Properties predicted by machine learning for real and hypothetical materials:

At the ML-r2SCAN+rVV10 level, Y(0001) on top of N-ended Ta2N(0001) (remark: this method failed a lab check) shows a work of adhesion (at most twice the metal's surface energy) of 2.4 J/m². According to ML-r2SCAN+rVV10, Sb(0001) on TiN(001) (rock salt structure) (remark: this method failed a lab check) has a work of adhesion (at most twice the metal's surface energy) of 0.6 J/m². According to ML-r2SCAN+rVV10, Tl(0001) on TaN-ended Ta2N(11−21) (ε-Fe2N structure) (remark: this method failed a lab check) has a work of adhesion (at most twice the metal's surface energy) of 0.9 J/m². According to ML-r2SCAN+rVV10, Au(001) on Ti-ended Ti2SnC(0001) (211 MAX structure) (remark: this method failed a lab check) has a work of adhesion (at most twice the metal's surface energy) of 2.8 J/m².